# Output of a DFT surrogate for possibly hypothetical materials (not calculations)

With ML-DFT (r2SCAN), we obtain for VPd3 on CdSe(10-10) a specific interfacial energy of 0.67 J m⁻².